Surrogate-model predictions

Q: What does surrogate HSE06 give for the Ge_Si substitutional defect with a single Ge atom replacing Si as its nearest neighbour in 3C-SiC?
A: The binding energy (positive if they attract) (Ge_Si(0) + Ge_Si(0) → Ge_Si–Ge_Si(0)) is -0.06 eV.

Q: What does estimated HSE06 give for the Na_Hf-W_Hf complex in monoclinic HfO2 (remark: shallow levels aren't counted)?
A: The position of the -3/-4 level above the VBM is 5.67 eV.

Q: What does estimated hybrid DFT (HSE06) give for vanadium interstitial migration in InP (2+ charge state)?
A: The migration barrier is 1.43 eV.

Task: estimate the surrogate HSE06 result for the C_La-Cu_i complex in hexagonal La2O3 (P-3m1) (remark: shallow levels aren't counted).
Answer: ε(+2/0) referenced to the valence band edge 3.71 eV

Task: estimate the ML-predicted HSE06 result for S on the O sublattice adjacent to one Mg atom in place of a host In atom in bixbyite In2O3.
Answer: complex binding energy with E_F at the conduction band's bottom 0.23 eV

Task: estimate the surrogate HSE06 result for the V_Al defect adjacent to the Fe interstitial in zinc-blende AlAs.
Answer: binding energy associated with v_Al(-1) + Fe_i(0) → v_Al–Fe_i(-1) 2.08 eV

Task: estimate the surrogate HSE06 result for one Sb atom in place of a host Al atom adjacent to a single Zn atom replacing Al in rhombohedral LaAlO3.
Answer: binding energy (positive if they attract) (Fermi level at the valence band's top) -0.18 eV

Q: What does surrogate r2SCAN give for the +1 state of As in interstitial configuration in Y2O3 (Ia-3) (bixbyite)?
A: The migration barrier is 1.04 eV.

Q: What does ML-predicted r2SCAN give for the 0 state of Co on interstitial sites in CdTe (zinc-blende)?
A: The migration barrier is 0.33 eV.

Q: What does ML-predicted HSE06 give for substitutional Mn on the Ga site adjacent to Te on the N sublattice in wurtzite GaN (P63mc) (remark: shallow levels aren't counted)?
A: The transition level above valence band (+2/+1) is 0.5 eV.

Task: estimate the ML-predicted HSE06 result for Ag at a C site next to Mg at a C site in diamond.
Answer: charge-conserving binding energy for Ag_C(-1) + Mg_C(-2) → Ag_C–Mg_C(-3) 3.8 eV

Task: estimate the surrogate HSE06 result for a nearest-neighbor pair of strontium on the hafnium site and aluminum on the zirconium site in HfZrO4 (Pc) (an ordered alloy) (remark: shallow levels aren't counted).
Answer: +1/0 level relative to the VBM 0.73 eV